# Learned estimates of DFT results for materials that may not exist (not simulated directly)

Q: What does ML-r2SCAN meta-GGA give for the (0001) surface of Ra2MgCl6 (space group P-3m1) (from the bulk band edges)?
A: The ionization energy is 7.23 eV.